compound  space group  case  functional  result
orthorhombic PSSc₂(010)  Pmmn  -  ML-RPBE  *OOH adsorption energy ΔE from RPBE 2.60 eV
trigonal Ag₂As₂CaSr(101̄1)  P3̄m1  -  ML-RPBE  RPBE adsorption energy of C 4.34 eV
tetragonal B₄CaRu₄(001)  I4₁/acd  -  an ML model of the study of adsorption in HSE06+D4 (starting from r2SCAN's structures)  adsorption energy ΔE_S calculated with HSE06+D4 -2.80 eV
Mg8Ni4B  Fd-3m  (331) surface  an ML model of the study of adsorption in HSE06+D4 (starting from r2SCAN's structures)  adsorption energy ΔE_O calculated with HSE06+D4 -2.05 eV